{"compound": "Gd2Hf2Mn2Ag3Pd3", "space_group": "P4mm", "method": "ML-r2SCAN", "hydrostatic bulk modulus [GPa]": 108}
{"compound": "CaAgW2S8", "space_group": "P-1, no. 2", "method": "ML-r2SCAN", "hydrostatic bulk modulus [GPa]": 23}